Surrogate-model predictions (not first-principles results).

With ML-r²SCAN+rVV10, we obtain for a stack of two LiIO2 monolayers (remark: this method failed a lab check) a W_sep of 0.415 J/m2.
With ML-r²SCAN+rVV10, we obtain for a stack of two LiSH monolayers (remark: this method failed a lab check) a W_sep of 0.229 J/m2.
With ML-r²SCAN+rVV10, we obtain for a stack of two CoSe2 monolayers (remark: this method failed a lab check) a W_sep of 0.692 J/m2.
With ML-r²SCAN+rVV10, we obtain for a stack of two B2S2O9 monolayers (remark: this method failed a lab check) a W_sep of 0.239 J/m2.
Calculations on a stack of two SiP2S6 monolayers with ML-r²SCAN+rVV10 (remark: this method failed a lab check) yield a W_sep of 0.259 J/m2.
With ML-r²SCAN+rVV10, we obtain for a stack of two Nb5S2Se4 monolayers (remark: this method failed a lab check) a W_sep of 0.410 J/m2.
With ML-r²SCAN+rVV10, we obtain for a stack of two CuF(OH) monolayers (remark: this method failed a lab check) a W_sep of 0.862 J/m2.
Calculations on bilayer GeSb2S4 with ML-r²SCAN+rVV10 (remark: this method failed a lab check) yield a W_sep of 0.304 J/m2.
Calculations on bilayer SbCoTe4 with ML-r²SCAN+rVV10 (remark: this method failed a lab check) yield a W_sep of 0.458 J/m2.
Calculations on a stack of two As2O3 monolayers with ML-r²SCAN+rVV10 (remark: this method failed a lab check) yield a W_sep of 0.285 J/m2.
With ML-r²SCAN+rVV10, we obtain for bilayer V2GeSe6 (remark: this method failed a lab check) a W_sep of 0.334 J/m2.
Calculations on a stack of two Bi2S2Se monolayers with ML-r²SCAN+rVV10 (remark: this method failed a lab check) yield a W_sep of 0.280 J/m2.
Calculations on a stack of two MgHf4H2O4(H2O)2 monolayers with ML-r²SCAN+rVV10 (remark: this method failed a lab check) yield a W_sep of 0.559 J/m2.
With ML-r²SCAN+rVV10, we obtain for bilayer ScPS4 (remark: this method failed a lab check) a W_sep of 0.229 J/m2.
With ML-r²SCAN+rVV10, we obtain for a stack of two TaReTe4 monolayers (remark: this method failed a lab check) a W_sep of 0.347 J/m2.
With ML-r²SCAN+rVV10, we obtain for a stack of two SbSe2Cl2 monolayers (remark: this method failed a lab check) a W_sep of 0.230 J/m2.
With ML-r²SCAN+rVV10, we obtain for a stack of two TiOBr monolayers (remark: this method failed a lab check) a W_sep of 0.232 J/m2.
Calculations on a stack of two Nb2PdSe6 monolayers with ML-r²SCAN+rVV10 (remark: this method failed a lab check) yield a W_sep of 0.355 J/m2.
Calculations on a stack of two Pb5S2I6 monolayers with ML-r²SCAN+rVV10 (remark: this method failed a lab check) yield a W_sep of 0.220 J/m2.
Calculations on a stack of two Hf3Se2 monolayers with ML-r²SCAN+rVV10 (remark: this method failed a lab check) yield a W_sep of 0.502 J/m2.
Calculations on a stack of two TaC4O4F(H2O)2 monolayers with ML-r²SCAN+rVV10 (remark: this method failed a lab check) yield a W_sep of 0.377 J/m2.
With ML-r²SCAN+rVV10, we obtain for a stack of two MoLi2S4 monolayers (remark: this method failed a lab check) a W_sep of 0.198 J/m2.
Calculations on a stack of two Ta3RhSe8 monolayers with ML-r²SCAN+rVV10 (remark: this method failed a lab check) yield a W_sep of 0.342 J/m2.
With ML-r²SCAN+rVV10, we obtain for a stack of two Te2SbO5(OH) monolayers (remark: this method failed a lab check) a W_sep of 0.374 J/m2.